Compound & Space group & System & Functional & Remark & Result \\
\hline
LiC$_{5}$H$_{3}$O$_{4}$N$_{2}$·H$_{2}$O & P1 & (010) facet & ML-r2SCAN & - & E$_{vac}$ − E$_{VBM}$ 6.29 eV \\
ZnO(10$\bar{1}$0) (P6$_{3}$mc) grown on K$_{2}$S(111) (Fm$\bar{3}$m) & - & - & ML-r²SCAN+rVV10 & this method failed a lab check & work of separation per unit area 0.81 J/m2 \\
intermetallic Y$_{8}$Rh & P$\bar{6}$2m & - & ML-r2SCAN & - & predicted energy gap 0.00 eV \\
Al$_{4}$InNbO$_{12}$Si$_{2}$ & P2$_{1}$ & In interstitial migration, ion charge: 2, path: the easiest & ML-r²SCAN on a learned potential's paths & - & activation energy for migration 0.67 eV \\
calcium zinc gold fluoride CaZn$_{2}$Au$_{4}$F$_{18}$ & P$\bar{4}$m2 & - & ML-r²SCAN+rVV10 & - & CBM effective mass 1.92 m_e \\
TaBO$_{4}$(110) (I4$_{1}$/amd)/RhF$_{3}$(0001) (R$\bar{3}$c) heterojunction & - & - & ML-r²SCAN+rVV10 with HSE06 band edges & - & barrier height for holes going from TaBO$_{4}$ to RhF$_{3}$ -1.00 eV \\
Ba3SiO5 & I4/mcm & - & ML-r²SCAN, quasi-harmonic to first order & - & mean linear thermal expansion coefficient at room temperature from r2SCAN 14.9 ppm/°C \\
MgS/Zn$_{0.625}$Cd$_{0.375}$S heterostructure on a (001) InP substrate & - & - & ML-HSE06 + SOC & this method failed a lab check & barrier height for electrons going from MgS to Zn$_{0.625}$Cd$_{0.375}$S -0.97 eV \\
Te2S4 & P-1 & (01-1) surface & ML-r²SCAN+rVV10 & - & specific surface energy 0.19 J/m2 \\
lanthanum niobium fluoride LaNbF$_{7}$ & C2/c & - & ML-r²SCAN+rVV10 & - & predicted energy gap 1.07 eV \\
Ta & P6$_{3}$/mmc & dilute substitutional N atom (N$_\text{Ta}$) & ML-r²SCAN+rVV10 & - & impurity solution energy relative to its pure element 1.66 eV \\
Mo$_{2}$N/AlGaN$_{2}$(000$\bar{1}$) interface & - & - & ML-r²SCAN with HSE06 band edges & this method failed a lab check & n-type Schottky barrier 2.35 eV \\
Mg$_{2}$La/diamond(111) interface & - & - & ML-r²SCAN with HSE06 band edges & this method failed a lab check & n-type Schottky barrier 4.11 eV \\
Zn$_{0.8125}$Cd$_{0.1875}$S$_{0.75}$Se$_{0.25}$/Si$_{0.40625}$Ge$_{0.59375}$ heterostructure on a (110) Ge substrate & - & - & ML-HSE06 + SOC & this method failed a lab check & barrier height for holes going from Zn$_{0.8125}$Cd$_{0.1875}$S$_{0.75}$Se$_{0.25}$ to Si$_{0.40625}$Ge$_{0.59375}$ -1.63 eV \\
C$_{5}$H$_{6}$N$_{2}$ & P2$_{1}$2$_{1}$2$_{1}$ & - & ML-r²SCAN+rVV10 & - & CBM effective mass 4.1 m_e \\
In$_{0.3125}$Ga$_{0.6875}$As/In$_{0.9375}$Al$_{0.0625}$As$_{0.6875}$Sb$_{0.3125}$ heterostructure on a (001) GaSb substrate & - & - & ML-HSE06 + SOC & this method failed a lab check & barrier height for holes going from In$_{0.3125}$Ga$_{0.6875}$As to In$_{0.9375}$Al$_{0.0625}$As$_{0.6875}$Sb$_{0.3125}$ -0.06 eV \\